Machine-learning estimates, not calculations

compound & method & remark & work of separation W$_{sep}$ [J m-2] \\
\hline
Fe (110)/SnTe (111) stack & estimated r2SCAN+rVV10 & this method failed a lab check: work of separation & 2 \\
Pb (111)/KO (111) stack & estimated r2SCAN+rVV10 & this method failed a lab check: work of separation & 0.3 \\
bcc W (111)/HfRu (111) stack & estimated r2SCAN+rVV10 & - & 7 \\
CaO$_2$ (001)/LiNbO$_3$ (11$\bar{2}$0) stack & estimated r2SCAN+rVV10 & - & 0.4 \\
TaSb$_2$ (001)/CaGe$_2$O$_5$ (10$\bar{1}$) stack & estimated r2SCAN+rVV10 & this method failed a lab check: work of separation & 2.2 \\
bcc W (100)/K$_2$MgH$_4$ (001) stack & estimated r2SCAN+rVV10 & this method failed a lab check: work of separation & 0.8 \\
Pm-3m TiTc(100) on I4/mmm ZrAl3(101) & estimated r2SCAN+rVV10 & - & 4.4 \\
MoSi$_2$ (001)/PdGa (100) stack & estimated r2SCAN+rVV10 & - & 2.6 \\
ThRh$_3$ (100)/Co$_2$B (101) stack & estimated r2SCAN+rVV10 & - & 4.9 \\
Imm2 Cu2GeTe3(101) on P63/mmc Mo2GaC(0001) & estimated r2SCAN+rVV10 & - & 2.9 \\
NdBO$_3$ (011)/CoAl$_2$O$_4$ (111) stack & estimated r2SCAN+rVV10 & - & 1.7 \\
Li (100)/ferroelectric orthorhombic HfO$_2$ (100) stack & estimated r2SCAN+rVV10 & this method failed a lab check: work of separation & 1.5 \\
KErTe$_2$ (0001)/Sr$_2$NBr (0001) stack & estimated r2SCAN+rVV10 & - & 0.2 \\
Pm-3m FeCo(110) on Pna21 ZnCl2(100) & estimated r2SCAN+rVV10 & this method failed a lab check: work of separation & 1.1 \\
Zr (0001)/rhombohedral BaTiO$_3$ (11$\bar{2}$0) stack & estimated r2SCAN+rVV10 & this method failed a lab check: work of separation & 2.6 \\
Fm-3m Rh2P(110) on P63mc MoN(10-10) & estimated r2SCAN+rVV10 & - & 3 \\
P4/mbm Nb3B2(110) on P63/mmc Sm(0001) & estimated r2SCAN+rVV10 & - & 3.6 \\
TaP (101)/MnF$_2$ (101) stack & estimated r2SCAN+rVV10 & this method failed a lab check: work of separation & 1.2 \\
MnPt (110)/InN (11$\bar{2}$0) stack & estimated r2SCAN+rVV10 & this method failed a lab check: work of separation & 2.4 \\
Fd-3m LaNi2(111) on Pnma PdGe(101) & estimated r2SCAN+rVV10 & - & 2.6 \\
Ir (111)/RbLuS$_2$ (10$\bar{1}$4) stack & estimated r2SCAN+rVV10 & this method failed a lab check: work of separation & 1.3 \\
ScRh$_3$ (111)/La$_2$Pd$_2$O$_5$ (110) stack & estimated r2SCAN+rVV10 & this method failed a lab check: work of separation & 2.1 \\
I4/mcm Mo2B(211) on I4/m Nb5Te4(110) & estimated r2SCAN+rVV10 & - & 2.1 \\
MgTe (10$\bar{1}$0)/SnSe$_2$ (0001) stack & estimated r2SCAN+rVV10 & - & 0.2 \\
TaB (010)/PbTe (110) stack & estimated r2SCAN+rVV10 & this method failed a lab check: work of separation & 2.3 \\
P4/mmm FePt(100) on I4/mmm Gd2BiO2(101) & estimated r2SCAN+rVV10 & - & 2.6 \\
Re (0001)/Ta$_5$Si$_3$ (101) stack & estimated r2SCAN+rVV10 & - & 5.2 \\
PtSb (10$\bar{1}$0)/RbLuO$_2$ (0001) stack & estimated r2SCAN+rVV10 & this method failed a lab check: work of separation & 0.5 \\
YAg (111)/Ti$_3$AlN (111) stack & estimated r2SCAN+rVV10 & - & 2.7 \\
V$_3$Ge (111)/TiW (111) [bcc (111)] stack & estimated r2SCAN+rVV10 & - & 5 \\
film of Li (110) on Li$_2$O (110) (antifluorite type) & estimated r2SCAN+rVV10 & this method failed a lab check: a work of adhesion's change between two substrates & 0.9 \\
TiIr$_3$ (111)/Ta$_2$C (01$\bar{1}$1) stack & estimated r2SCAN+rVV10 & - & 4.7 \\